Calculated results with some random noise added

formula  system  method  remark  (2+/0) defect level above the top of the valence band [eV]
monoclinic HfO₂  (Ba_Hf–v_O) defect complex  approximate HSE  the host may rearrange around Ba_Hf–v_O(+2); a lower state of Ba_Hf–v_O(+2) may be missing  1.05